# Estimates from a network trained on simulations for possibly hypothetical materials (not calculations)

ML-r2SCAN with HSE06's shift run on amorphous Sr41Si34Co16Al9 oxide (remark: a learned potential made the glass; this method failed a lab check) finished: estimated Tauc bandgap Eg = 4.68 eV
ML-r2SCAN+rVV10 run on monoclinic Na2Cr2PuS6 (space group C2/m), neutral sodium vacancy (V_{Na}), Na-rich finished: formation energy = 3.27 eV